Surrogate-model predictions

ML-r2SCAN+rVV10 run on P63mc CdSe(11-20) on Pnma MoO3(100) finished: work of interfacial separation = 0.2 J/m^2
ML-r2SCAN+rVV10 run on face-centered cubic Rh(110)/cubic LuNiSb(110) (remark: this method failed a lab check: work of separation) finished: work of interfacial separation = 3.44 J/m^2
ML-r2SCAN+rVV10 run on NaCl-type PaN(111)/hexagonal Ti(10-11) finished: work of interfacial separation = 3.46 J/m^2
ML-r2SCAN+rVV10 run on tetragonal SrNb4O6(001)/body-centered cubic V(110) finished: work of interfacial separation = 2.2 J/m^2
ML-r2SCAN+rVV10 run on tetragonal ThOTe(001)/α-GaGeTe(0001) finished: work of interfacial separation = 0.22 J/m^2
ML-r2SCAN+rVV10 run on cubic LaH2(110)/face-centered cubic Al(110) finished: work of interfacial separation = 1.44 J/m^2
ML-r2SCAN+rVV10 run on Li(110) on Pb-ended PbTiO3(100) (tetragonal perovskite structure) (remark: this method failed a lab check: a work of adhesion's change between two substrates) finished: work of separation (WoS) = 1 J/m^2
ML-r2SCAN+rVV10 run on Ba(110) on TaSi2(10−11) (C40 structure) (remark: this method has passed no lab check, and failed one on pairs that react) finished: work of separation (WoS) = 1.99 J/m^2